Machine-learning estimates, not calculations

1. α-quartz SiO2, Zn_Si-Zr_Si complex: ML-estimated HSE06 energy lowering upon pairing, Zn_Si(0) + Zr_Si(0) → Zn_Si–Zr_Si(0) 1.02 eV
2. sapphire (Al2O3), Nb on the Al site next to Zr on the Al site: ML-predicted HSE06 charge-neutral pair binding energy 1.24 eV
3. monoclinic HfO2 (P21/c), complex of the V_Hf defect and Se at a site normally held by O at nearest-neighbour separation: ML-predicted HSE06 binding energy for Se_O(0) + v_Hf(-2) → Se_O–v_Hf(-2) 4.68 eV
4. c-BN, As_B-W_B pair: surrogate HSE06 (remark: shallow levels aren't counted) thermodynamic +2/+1 level above the valence band 2.89 eV
5. 2H-MoS2, Hf_Mo-Te_S complex: ML-estimated HSE06 (remark: shallow levels aren't counted) -1/-2 thermodynamic level below the CBM 0.77 eV
6. 4H-SiC, As substituting for Si paired with the O_Si substitutional defect at nearest-neighbour distance: ML-HSE06 binding energy (positive if they attract) (As_Si(+1) + O_Si(+1) → As_Si–O_Si(+2)) -0.13 eV
7. zinc-blende GaAs, C_As-Be_i pair: surrogate HSE06 binding energy (attraction positive) for C_As(-1) + Be_i(0) → C_As–Be_i(-1) 0.55 eV
8. monoclinic Ga2O3, one Si atom in place of a host Ga atom in the first coordination shell of Cu occupying one Ga site: estimated HSE06 pair binding energy for a Fermi level at mid-gap 0.61 eV
9. germanium, Ti_Ge-V_Ge pair with charge +1: ML-estimated r2SCAN migration energy 1.24 eV
10. monoclinic ZrO2, W_Zr-N_i complex: ML-estimated HSE06 (remark: shallow levels aren't counted) +4/+3 level below the conduction band minimum 3.75 eV
11. ZrN (Fm-3m), Pd(Zr) diffusing via V(Zr), rock-salt: ML-r2SCAN migration barrier 3.09 eV
12. cubic diamond (C), extra, interstitial Cu atom next to an extra, interstitial H atom: ML-predicted HSE06 (remark: shallow levels aren't counted) E(0/-1) − E_VBM 5.29 eV
13. β-Si3N4, zirconium replacing a silicon atom next to interstitial chromium: ML-HSE06 (remark: shallow levels aren't counted) ε(0/-1) above the valence band maximum 4.18 eV
14. 2H-AlN, single Hf atom replacing Al next to a single As atom replacing N: ML-predicted HSE06 (remark: shallow levels aren't counted) ε(+4/+3) referenced to the valence band edge 0.14 eV
15. La2O3 (P-3m1), Co in interstitial configuration in charge state +2, hexagonal: ML-predicted r2SCAN long-range migration barrier 0.97 eV
16. hafnon, HfSiO4, interstitially diffusing S, q = 0: ML-r2SCAN activation energy for migration 0.51 eV
17. HfZrO4 (Pc), nearest-neighbour configuration of Te substituting for O and a single Ca atom replacing Zr, an ordered alloy: ML-HSE06 (remark: shallow levels aren't counted) E(+4/+2) − E_VBM 1.46 eV
18. rutile SnO2 (P42/mnm), complex of substitutional Ta on the Sn sublattice and interstitial Mn: surrogate HSE06 complex binding energy for total charge +2 -0.15 eV